Surrogate-model predictions

| crystal | symmetry | system | method | remark | result |
|---|---|---|---|---|---|
| rutile GeO2 | P42/mnm | Cu on Ge's site next to S on O's site | estimated hybrid DFT (HSE06) | shallow levels aren't counted | ε(1−/1+) − E_v 1.66 eV |
| GaN (gallium nitride) | - | N-site S paired with the Cl interstitial (S_N–Clᵢ) | estimated hybrid DFT (HSE06) | shallow levels aren't counted | E_c − ε(1+/2+) 1.38 eV |
| monoclinic zirconia | #14 | Zr-site Be paired with a vacant O site (Be_Zr–Va_O) | ML-predicted hybrid DFT (HSE06) | - | association energy (> 0 is attractive) for n-type limit, E_F = E_c 0.01 eV |
| zinc-blende SiGe | #216 | Si-site Bi paired with the H interstitial (Bi_Si–Hᵢ), an ordered alloy | estimated hybrid DFT (HSE06) | - | association energy (> 0 is attractive) for Bi_Si¹⁺ + Hᵢ¹⁺ ⇌ (Bi_Si-Hᵢ)²⁺ -0.23 eV |